ML-r2SCAN gives a (131)-oriented monoclinic TiSc$_{2}$S$_{4}$ surface in C2/m an ionization potential of 4.28 eV.

ML-r2SCAN gives a-SiO$_{2}$/a-HfO$_{2}$ (oxide layer: 50% V + 50% Zr) (remark: a learned potential made the glass; this method failed a lab check; the HfO2 is largely crystalline) a threshold shift of -0.164 V.

ML-r2SCAN predicts that the Fe_Al + Al_Fe antisite pair in orthorhombic Fe$_{2}$CrAl$_{2}$Ge$_{5}$ in Cmmm (charge: 0) has an energy to exchange two nearby atoms of 1.57 eV.

ML-r2SCAN predicts that hexagonal Sn$_{3}$Ni$_{2}$CoTi$_{3}$ in P$\bar{6}$2m has a shear modulus of 66 GPa.

ML-r²SCAN with HSE06's shift predicts that glassy silicon zirconium phosphorus oxide (Si$_{0.77}$Zr$_{0.17}$P$_{0.06}$O$_{2.03}$) (remark: a learned potential made the glass; this method failed a lab check) has an estimated Tauc gap of 6.11 eV.

ML-r²SCAN+rVV10 gives PtTe$_{2}$ monolayer in contact with Pd(111) a unrelaxed work of separation of 1.93 J/m².

ML-HSE06+SOC predicts that In0.75Ga0.25As/MgSe on MgSe(001) (remark: this method failed a lab check) has a hole barrier from the first layer into the second of 1.83 eV.

an ML model of a dielectric-dependent hybrid+SOC predicts that the interface of KNbO$_{3}$ with BaHf$_{x}$Sn$_{1-x}$O$_{3}$ (x = 0.5), coherently strained to (001)-oriented SrZr$_{0.5}$Hf$_{0.5}$O$_{3}$ (remark: this method failed a lab check) has a hole barrier from the first layer into the second of 0.73 eV.

ML-r²SCAN with HSE06 band edges gives La$_{Ta}$ in monoclinic Ta$_{2}$Ca$_{2}$O$_{7}$ in C2/m (at the allowed chemical potentials that minimize its formation energy) (remark: further charges may be stable) a formation energy with Fermi level in mid gap of 2.23 eV.

ML-r2SCAN predicts that triclinic In$_{8}$Cr$_{4}$B$_{3}$ in P$\bar{1}$ has a plasma frequency of 2.54 eV.

ML-r2SCAN gives V$_{O}^{×}$ in orthorhombic Nb$_{2}$Ca$_{3}$O$_{8}$ in Cmce (under oxygen-rich conditions) a defect formation energy of 6.13 eV.

ML-r2SCAN gives V$_{B}^{×}$ in tetragonal LiSiBO$_{4}$ in I$\bar{4}$ (under boron-rich conditions) a defect formation energy of 11.64 eV.

ML-r2SCAN gives tetragonal MgSr$_{2}$H$_{4}$F$_{2}$ in I4/mmm a bulk modulus of 53 GPa.

ML-r2SCAN predicts that Y4Pd12In in P3 has a shear modulus of 42.8 GPa.

ML-r2SCAN predicts that triclinic Zr$_{15}$MgPb$_{16}$O$_{48}$ in P1 has an energy of formation of -2.65 eV per atom.

ML-r2SCAN predicts that a (1$\bar{1}$1)-oriented triclinic Ag$_{3}$HSe$_{2}$O$_{8}$ surface in P$\bar{1}$ has an ionization potential of 6.54 eV.